Machine-learning estimates, not calculations

ML-estimated HSE06 run on ferroelectric orthorhombic hafnium(IV) oxide, B_Hf–Zr_Hf (remark: shallow levels aren't counted) finished: E(+2/+1) - E_VBM = 0.54 eV